## amorphous Sn0.75Hf0.13In0.08Ga0.04Ox
ML-r²SCAN+rVV10 results
remark: a learned potential made the glass
modulus of elasticity in tension: 131 GPa

## amorphous Y-Hf-O-N (cation ratio Y:Hf = 58:42, N/(N+O) = 0.57)
ML-r²SCAN+rVV10 results
remark: a learned potential made the glass
modulus of elasticity in tension: 122 GPa

## amorphous Nb66Y34 oxide
ML-r²SCAN+rVV10 results
remark: a learned potential made the glass
modulus of elasticity in tension: 87 GPa

## amorphous Nb0.62Ge0.38Ox
ML-r²SCAN+rVV10 results
remark: a learned potential made the glass
modulus of elasticity in tension: 57 GPa

## amorphous Al0.69Nb0.23Y0.08Ox
ML-r²SCAN+rVV10 results
remark: a learned potential made the glass
modulus of elasticity in tension: 134 GPa

## amorphous Ni–Ti–N (76 at.% Ni, 7 at.% Ti and 17 at.% N)
ML-r2SCAN results
remark: a learned potential made the glass; the modulus is about 15% above a fully relaxed glass's
modulus of elasticity in tension: 126 GPa

## amorphous Mg87N13 oxide
ML-r²SCAN+rVV10 results
remark: a learned potential made the glass
modulus of elasticity in tension: 125 GPa

## amorphous La0.55Hf0.36Ti0.09Ox
ML-r²SCAN+rVV10 results
remark: a learned potential made the glass
modulus of elasticity in tension: 99 GPa

## amorphous Fe45Co44As7B4
ML-r2SCAN results
remark: a learned potential made the glass; the modulus is about 15% above a fully relaxed glass's
modulus of elasticity in tension: 144 GPa

## amorphous Se54P34Na6Bi6 oxide
ML-r²SCAN+rVV10 results
remark: a learned potential made the glass
modulus of elasticity in tension: 43.0 GPa

## amorphous Ge–Te–Se (23 at.% Ge, 44 at.% Te and 33 at.% Se)
ML-r²SCAN+rVV10 results
remark: a learned potential made the glass
modulus of elasticity in tension: 17.1 GPa

## amorphous Hf0.61Al0.3Nb0.09Ox
ML-r²SCAN+rVV10 results
remark: a learned potential made the glass
modulus of elasticity in tension: 147 GPa